Estimated by a model fitted to DFT

compound	symmetry	system	functional	result
β-Si3N4	-	P-for-Si substitution next to a Re-for-Si substitution	estimated HSE	binding energy for p-type limit, E_F = E_v (isolated defects minus complex) -1.18 eV
4H-SiC	-	vacancy-mediated Co diffusion on the C sublattice, q=+1	surrogate HSE	migration barrier 4.99 eV
α-quartz SiO2	-	Be-for-Si substitution next to a Hf-for-Si substitution	ML-predicted HSE	binding energy for Be_Si^{0} + Hf_Si^{0} → (Be_Si-Hf_Si)^{0} (isolated defects minus complex) 1.21 eV
wurtzite GaN	P63mc	Mg on Ga's site next to interstitial Fe	ML-estimated HSE	binding energy for neutral defects (isolated defects minus complex) 3.39 eV
bixbyite In2O3	Ia-3	Cd-for-In substitution next to H in an interstitial position	ML-estimated HSE	binding energy for Cd_In^{1-} + H_i^{1+} → (Cd_In-H_i)^{0} (isolated defects minus complex) 0.73 eV
baddeleyite-type HfO2	-	As-for-O substitution next to a Zr-for-Hf substitution	ML-HSE	binding energy for n-type limit, E_F = E_c (isolated defects minus complex) -0.02 eV
Cu2O	Pn-3m	W migration by the interstitial mechanism, cuprite, charge +3	ML-estimated r²SCAN	migration barrier 1.13 eV
Ge	-	vacancy-mediated Y diffusion on the Ge sublattice, q=+3	ML-estimated r²SCAN	migration barrier 1.73 eV